Q: What does ML-DFT-r2SCAN give for Ni2ScP2 (I4/mmm, #139)?
A: The Debye temperature (ΘD) is 542 K.

Q: What does ML-DFT-r2SCAN give for Pt2PdRh2 (Immm, #71)?
A: The ωp,min is 5.62 eV.